Within ML-HSE06, WMo2Te6 [P3m1, No. 156] is found to have an estimated band gap of 1.23 eV.
Al2TlZn2InS8 [P2_1/m, No. 11] was studied in ML-DD-r²SCANH with spin-orbit coupling, where its estimated band gap equals 2.36 eV.
Within ML-HSEsol, Sr3Li2Ge3Os2O12 [C2/c, No. 15] is found to have an estimated band gap of 2.69 eV.
C22H32As2NiO10 [P1, No. 1] was studied in ML-HSE06, where its estimated band gap equals 4.33 eV.
YSi4B18C [C2/m, No. 12] was studied in ML-HSE06, where its estimated band gap equals 1.99 eV.
Within ML-HSE06, Ti(CO)3(OH)·H2O [I-4] is found to have an estimated band gap of 3.48 eV.
OsLiGe [Immm] was studied in ML-HSE06, where its estimated band gap equals 0.00 eV.
Within ML-HSE06, Sb8Te9 [R-3m] is found to have an estimated band gap of 0.00 eV.